Machine-learning estimates, not calculations

Calculations on cubic GaP(110) with a CrVO4-type InVO4(011) overlayer with ML-estimated r2SCAN+rVV10 yield a work of separation of 0.73 J/m².
Calculations on rhombohedral RbHoO2(0001) with a cubic Mo3Ga(111) overlayer with ML-estimated r2SCAN+rVV10 (remark: this method failed a lab check: work of separation) yield a work of separation of 0.54 J/m².